Estimates, from a fitted model

For each compound: ML-estimated elastic stiffness constant C44 [gigapascals]; ML-estimated Youngs modulus [GPa]; ML-estimated heat conductivity [W m⁻¹ K⁻¹]; ML-estimated bulk modulus B [GPa]; ML-estimated Debye θ [K]
P3121 FeNO4: 18.4, 49.7, 3.9, 34.4, 334
TiGa2: 73, 177, 27, 108, 434
Sm3Nb3GaPO16: 47.5, 149, 1.6, 145, 440
Mo-In-Cu compound Mo5InCu2: 81, 227, 17, 203, 358
R-3c FeH12Cl3O6: 8.5, 26.8, 1.8, 21.5, 318
indium arsenide In0.94As0.06: 10.6, 26.9, 23, 41.1, 128
MgSc4Te7: 26.6, 62, 1.6, 44.0, 229
lutetium gallium cobalt carbide LuGa2Co2C: 65, 177, 8, 152, 339
Ba3Lu2I3F9: 15.4, 45.5, 1.5, 36.8, 200
Mn-Sn compound MnSn: 42.6, 107, 8, 62, 295
Rb2AgSbCl6: 7.8, 22.3, 0.46, 24.8, 170
Ni-Cu compound Ni0.42Cu0.58: 82, 170, 130, 157, 389
Fe-Pd compound FePd7: 88, 168, 49, 189, 293
SmAsS4: 21.6, 46.5, 1.7, 40.0, 249
Fe2Nd2O3S2: 48.1, 128, 2.6, 101, 334
lead magnesium niobium oxide PbMg0.57Nb0.43O3: 70, 149, 1.5, 111, 344